Surrogate-model predictions

{"compound": "zinc-blende CdTe", "space_group": "F-43m", "system": "F on Te's site next to Mg on Cd's site", "method": "ML-predicted hybrid DFT (HSE06)", "binding energy (Fermi energy at the conduction band edge, positive means attraction) [eV]": 0.36}
{"compound": "orthorhombic disilicon dinitride oxide", "space_group": "Cmc2_1", "system": "La-La pair (La_Si–La_Si)", "method": "ML-estimated hybrid DFT (HSE06)", "binding energy (neutral defects, positive means attraction) [eV]": 0.98}
{"compound": "2H-molybdenum disulphide", "space_group": "P6_3/mmc", "system": "Hf-O pair (Hf_Mo–O_S)", "method": "estimated hybrid DFT (HSE06)", "binding energy (Hf_Mo′ + O_S^× → (Hf_Mo–O_S)′, positive means attraction) [eV]": 0.51}
{"compound": "Si", "space_group": "Fd-3m", "system": "Fe migration by the vacancy mechanism, diamond-cubic, on Si's site, paired with a vacancy of Si, charge +2", "method": "ML-estimated DFT (r2SCAN)", "migration barrier [eV]": 1.53}
{"compound": "4H-silicon carbide", "system": "Cl-In pair (Cl_C–In_C)", "method": "surrogate hybrid DFT (HSE06)", "remark": "shallow levels aren't counted", "(1+/2+) CTL above the VBM [eV]": 2.19}
{"compound": "Cu2O", "space_group": "Pn-3m", "system": "Na on Cu's site next to Si on Cu's site", "method": "surrogate hybrid DFT (HSE06)", "binding energy (Na_Cu^× + Si_Cu^• → (Na_Cu–Si_Cu)^•, positive means attraction) [eV]": 0.26}
{"compound": "monoclinic ordered Hf0.5Zr0.5O2", "space_group": "Pc", "system": "Mg-N pair (Mg_Zr–N_O), ordered alloy", "method": "estimated hybrid DFT (HSE06)", "binding energy (Mg_Zr′′ + N_O^••• → (Mg_Zr–N_O)^•, positive means attraction) [eV]": 2}
{"compound": "monoclinic hafnia", "system": "La-F pair (La_Hf–F_i)", "method": "ML-hybrid DFT (HSE06)", "binding energy (La_Hf′ + F_i′ → (La_Hf–F_i)′′, positive means attraction) [eV]": 0.43}
{"compound": "cubic carbon", "space_group": "Fd-3m", "system": "Cu-Ni pair (Cu_i–Ni_i)", "method": "estimated hybrid DFT (HSE06)", "remark": "shallow levels aren't counted", "(2-/1-) CTL above the VBM [eV]": 5.18}
{"compound": "monoclinic ZrO2", "space_group": "P21/c", "system": "La on Zr's site next to interstitial N", "method": "ML-predicted hybrid DFT (HSE06)", "remark": "shallow levels aren't counted", "(0/1+) CTL above the VBM [eV]": 2.11}
{"compound": "α-quartz silica", "system": "P-Li pair (P_Si–Li_i)", "method": "estimated hybrid DFT (HSE06)", "remark": "shallow levels aren't counted", "(0/2+) CTL above the VBM [eV]": 4.31}
{"compound": "wurtzite AlN", "space_group": "P63mc", "system": "Mn on Al's site next to Na on Al's site", "method": "ML-estimated hybrid DFT (HSE06)", "binding energy (neutral defects, positive means attraction) [eV]": 1.66}
{"compound": "monoclinic IGZO", "space_group": "P2/m", "system": "Na-Na pair (Na_In–Na_i), ordered alloy", "method": "surrogate hybrid DFT (HSE06)", "binding energy (Na_In′ + Na_i^• → (Na_In–Na_i)^×, positive means attraction) [eV]": 0.8}
{"compound": "2H-tungsten diselenide", "space_group": "P6_3/mmc", "system": "Ca-Ti pair (Ca_W–Ti_W)", "method": "ML-hybrid DFT (HSE06)", "binding energy (Ca_W′ + Ti_W′ → (Ca_W–Ti_W)′′, positive means attraction) [eV]": 0.31}
{"compound": "zinc telluride", "system": "In-Co pair (In_Zn–Co_i)", "method": "estimated hybrid DFT (HSE06)", "binding energy (Fermi energy at the valence band edge, positive means attraction) [eV]": -0.3}
{"compound": "α-Al2O3", "space_group": "R-3c", "system": "Li on Al's site next to interstitial Mn", "method": "surrogate hybrid DFT (HSE06)", "binding energy (neutral defects, positive means attraction) [eV]": 8.87}